Surrogate-model predictions

{"compound": "wurtzite GaN", "space_group": "P63mc", "system": "complex of a vacancy on the Ga site and a Be_i interstitial", "method": "surrogate HSE06", "binding energy (positive if they attract) (Fermi level at the conduction band's bottom) [eV]": 5.42}